Estimates, from a fitted model

Columns: ML-estimated bandgap [eV]; ML-estimated formation enthalpy [eV atom⁻¹]; ML-estimated total thermal conductivity [W/(cm K)]; ML-estimated Debye temperature [K]; ML-estimated shear modulus [gigapascals]
ZnRbAsSe3 (P21/c) is 1.90, -0.74, 0.0071, 166, 11
Ba2CuBr2O2 (I4/mmm) is 1.99, -2.3, 0.0249, 219, 24
NiSO3 is 3.79, -1.3, 0.051, 490, 51
TmBiP2O8 is 4.38, -2.6, 0.0206, 391, 49
Yb0.99Ce0.01PO4 is 4.36, -3.3, 0.053, 491, 69
Zr0.5Ta0.29S1.71N0.5 is 1.47, -1.2, 0.0264, 260, 26
Sn3ZnTl2Te8 is 0.73, -0.29, 0.00412, 144, 12
Rb2LiAlF6 is 11.01, -3.5, 0.0204, 365, 27
Li0.2FeAg0.8S2 is 0.91, -0.49, 0.0258, 234, 16
In0.44Ga0.4As0.6P0.56 is 1.03, -0.31, 0.0303, 283, 34
Sn0.95Ge0.05Se (Pnma) is 0.87, -0.44, 0.0122, 190, 18
Pd4Zr3Sb4 is 0.55, -0.8, 0.0350, 273, 40
In0.84Ga0.16P0.559Sb0.441 is 0.62, -0.24, 0.0361, 250, 28
Sr0.75Ca0.25CdSiS4 (Ama2) is 3.48, -1.3, 0.0097, 271, 21
ZnCd2Se3 is 1.96, -0.76, 0.0328, 207, 19
Cu2Se1.27CdS2.73Ge is 1.80, -0.48, 0.0169, 270, 26
Bi2Ca3Se9Te is 0.97, -0.9, 0.0053, 192, 18
As2S7 is 2.37, -0.10, 0.0238, 190, 8
Cs2CuI0.12Br3.88 is 1.67, -1.4, 0.0058, 109, 5.1
AgB3As2S10 is 2.18, -0.33, 0.0160, 234, 12
Hg3Na2S4 is 2.28, -0.59, 0.0065, 165, 14
HfScNCl4 is 3.45, -2.2, 0.0193, 211, 16
CeCr3S6 is 0.81, -1.3, 0.0175, 370, 45
AlBaO2F4 is 3.04, -3.1, 0.0201, 329, 26
Mn2TeO is 1.83, -1.2, 0.0300, 213, 23
Er4As6O21 is 5.16, -2.4, 0.063, 450, 59
LaCaSbO5 is 4.43, -2.9, 0.0269, 451, 64
Si0.9Ge0.1O2 is 7.74, -3.0, 0.0406, 551, 42
GaCl3O9 (P63) is 6.63, -0.38, 0.0210, 271, 14
CsSb13Se11S9 is 1.36, -0.32, 0.0080, 181, 14
Y2Pb2O7 is 2.79, -2.4, 0.0176, 407, 75
ZrTaO4F is 4.34, -3.5, 0.0282, 392, 63